| formula | symmetry | functional | B0 [GPa] |
|---|---|---|---|
| KBe3ZnCu3Se6 | P21, No. 4 | ML-DFT-r2SCAN | 60 |